Approximate values from a learned model for real and hypothetical materials (not calculations)

ML-r²SCAN run on La2ScAlCoCu2Rh in P1, #1 finished: DOS at EF = 0.656 per eV per atom
ML-r²SCAN run on Ca3Rh7Si2 in R-3m, #166 finished: DOS at EF = 0.613 per eV per atom